| compound | symmetry | case | method | remark | ΔHf (EF = E_VBM + Eg/2) [eV] |
|---|---|---|---|---|---|
| orthorhombic Hf2TiN4 | Pbam, orthorhombic | titanium monovacancy, optimal growth conditions for forming the defect | ML-r2SCAN with HSE06 band edges | further charges may be stable | 5.16 |